Estimates, from a fitted model

Columns: ML-estimated static dielectric constant; ML-estimated coefficient of thermal conductivity [W/(m K)]
Cl3N, 3.88 1.58
FeCaP2O7, 8.7 2.66
MnLa3Sr6Sb3O20, 17.8 1.78
InZn2B3O8, 8.6 6.7
MgV4O12C2, 10.6 3.64
Al0.92Ga0.08N, 9.2 31.8
CsO3 (cesium ozonide), 6.1 0.85
CdCa3O4, 13.0 7.1
H2PdO2, 8.8 7.3
CdVHO3, 14.6 3.20
Co2V2S7 (space group P21/c), 15.4 3.76
Li0.8Sn0.2Se, 8.8 2.21
SiGePbO6 (space group P312), 12.0 5.8
BeScGeO5H, 9.3 4.85
KTa0.47Nb0.53Se3, 28.8 0.62
Mg0.35Ni1.65GeO4, 9.0 5.6
Pb2.82Sr0.18O4, 24.2 1.16
NbBa2AlO6, 22.2 3.94
TaHfTbO6, 24.1 2.47
Ti3Sm2O9, 36.6 1.99
AlSe (aluminum monoselenide), 8.4 14.3
La0.75Pr0.25N0.94, 72 2.25
TiNa2O3, 10.8 2.85
BaSr2V2O8, 14.7 1.90
TaZrYbO6, 23.2 3.59
SmCrTe3, 20.1 1.06
Ag3Er5SO8, 15.8 1.70
V6Ni7O22, 8.5 4.66
IrNb2TbNa7O12, 12.2 1.51
CsFe0.57Mn1.43O4, 10.9 2.09
CuBi0.9Pb0.1TeO, 68 0.79
Eu2Ta2SrO9, 25.3 2.56